# Values estimated by a neural network for possibly hypothetical materials (not first-principles results)

| crystal | symmetry | method | remark | result |
|---|---|---|---|---|
| Co3Pt12Mg(114) slab | No. 123 | ML-RPBE | - | CH3 adsorption energy using the revised PBE functional of Hammer, Hansen and Nørskov 0.75 eV |
| ruthenium (0001) contact to 1L-BiOCl | - | ML-r2SCAN+rVV10 | - | unrelaxed work of separation W_sep 0.58 J m⁻² |
| Tl2GeF6 | R-3m | ML-r2SCAN and HSE06 | - | static dielectric constant ε_0 14.6 |
| PbTiO3/Ba0.5Sr0.5TiO3 on SrTiO3(001) | - | an ML model of a dielectric-dependent hybrid with spin–orbit coupling | this method failed a lab check | valence band lineup (PbTiO3 measured from Ba0.5Sr0.5TiO3) 0.89 eV |